Estimates from a network trained on simulations.

With ML-RPBE, we obtain for the Al5Rh6Mn(1 1 0) surface in Cmmm a ΔE_OH* (RPBE) of -0.56 eV. Calculations on the Zn2Mo3N(1 1 1) surface in P4132 with ML-RPBE yield a nitrogen adsorption energy calculated with the RPBE functional of -1.31 eV. Calculations on the GaZn3Ir4(1 1 0) surface in I4/mmm with ML-RPBE yield a nitrogen adsorption energy calculated with the RPBE functional of -0.12 eV. Calculations on the Cu2GeSe3(0 1 0) surface in Cc with ML-RPBE yield a hydrogen adsorption energy calculated with the RPBE functional of 0.10 eV. Calculations on the (01-15) surface of Ga4Cu5O15 in R-3m with ML-r²SCAN yield a *CH3 adsorption energy ΔE from r2SCAN of -0.88 eV. Calculations on the AsSbSe(1 0 0) surface in C2/m with an ML model of the study of adsorption in HSE06 (starting from r2SCAN's structures) yield an adsorption energy E_ads of NH3 calculated with the HSE06 hybrid functional of -0.33 eV. Calculations on the AlPd2Y2(0 0 1) surface in Immm with ML-RPBE yield a nitrogen adsorption energy calculated with the RPBE functional of -1.13 eV. With ML-RPBE, we obtain for the Mn6Sn23SbPd(1 -1 0) surface in P1 a hydrogen adsorption energy calculated with the RPBE functional of 0.13 eV. With an ML model of the study of adsorption in HSE06+D4 (starting from r2SCAN's structures), we obtain for the Be2Ir3Li3(10-10) surface in P-62m an adsorption energy ΔE_H calculated with HSE06+D4 of -1.07 eV. Calculations on the GaRu2Dy2(1 1 -1) surface in C2/c with ML-RPBE yield a nitrogen adsorption energy calculated with the RPBE functional of -0.93 eV. With ML-r²SCAN, we obtain for the Al4As3P(1 1 0) surface in P-43m an adsorption energy E_ads of C at the r2SCAN level of 3.92 eV. Calculations on the (100) surface of SnN in Fm-3m with ML-RPBE yield a nitrogen adsorption energy calculated with the RPBE functional of 1.73 eV. With ML-RPBE, we obtain for the O7TiGe16(3 1 1) surface in P222 a ΔE_CO* (RPBE) of -0.55 eV. With ML-RPBE, we obtain for the (100) surface of Pd5PtSnAs2 in Pm an oxygen adsorption energy calculated with the RPBE functional of 1.60 eV. Calculations on the TmDyCa2Ge12(2 1 1) surface in I-4m2 with ML-RPBE yield a hydrogen adsorption energy calculated with the RPBE functional of -0.09 eV. With ML-RPBE, we obtain for the (131) surface of Hf2Zr6Co18N19 in C2/m a hydrogen adsorption energy calculated with the RPBE functional of -0.50 eV. With ML-RPBE, we obtain for the (20-1) surface of ThGe4N6 in Cm a hydrogen adsorption energy calculated with the RPBE functional of -0.71 eV. Calculations on the ZnSiO3(0 0 1) surface in Pmna with ML-RPBE yield a hydrogen adsorption energy calculated with the RPBE functional of 1.10 eV. Calculations on the Al2RaO4(1 0 -1) surface in P21 with ML-RPBE yield a ΔE_CO* (RPBE) of -0.40 eV. With ML-r²SCAN, we obtain for the Bi4SeTe2(0001) surface in R-3m an adsorption energy E_ads of H at the r2SCAN level of 1.08 eV. With ML-RPBE, we obtain for the Zn3Hf2(1 0 5) surface in I4/mmm a hydrogen adsorption energy calculated with the RPBE functional of -0.76 eV. With ML-r²SCAN, we obtain for the MgAg2TeS4(1 1 0) surface in Imma an adsorption energy E_ads of Cl at the r2SCAN level of -0.11 eV. With ML-RPBE, we obtain for the (131) surface of Fe4NiRh in C2/m a hydrogen adsorption energy calculated with the RPBE functional of -0.50 eV. Calculations on the Pd4Mn2Y3Ba3S15(0 1 2) surface in P1 with ML-RPBE yield a ΔE_OH* (RPBE) of -0.14 eV. Calculations on the Sn3Au(0 1 0) surface in Imm2 with an ML model of the study of adsorption in HSE06+D4 (starting from r2SCAN+rVV10's structures) yield an adsorption energy ΔE_H calculated with HSE06+D4 of 0.34 eV. With ML-RPBE, we obtain for the Al5Ir(2 1 1) surface in I4/mcm a ΔE_OH* (RPBE) of -1.63 eV. With an ML model of the study of adsorption in HSE06+D4 (starting from r2SCAN's structures), we obtain for the ReFe9AsO16(1 0 0) surface in P21/c an energy of adsorption of NH3 from the D4-corrected HSE06 hybrid functional of -1.30 eV. With an ML model of the study of adsorption in HSE06+D4 (starting from r2SCAN's structures), we obtain for the In2Cu3(10-11) surface in R-3 an adsorption energy ΔE_H calculated with HSE06+D4 of -0.20 eV. With an ML model of the study of adsorption in HSE06 (starting from r2SCAN's structures), we obtain for the (100) surface of NH4CuCl3 in P-4m2 a sulfur adsorption energy calculated with the HSE06 hybrid functional of 0.92 eV. With an ML model of the study of adsorption in HSE06 (starting from r2SCAN's structures), we obtain for the Sn2Rh8Mg(0 1 0) surface in Immm a hydrogen adsorption energy calculated with the HSE06 hybrid functional of -0.85 eV. With ML-RPBE, we obtain for the Al7Sn8Ge2SiAs14(0 0 1) surface in Cm a nitrogen adsorption energy calculated with the RPBE functional of 0.48 eV. With ML-RPBE, we obtain for the Cu3Si(1 0 0) surface in Pm-3m a ΔE_OH* (RPBE) of -0.19 eV.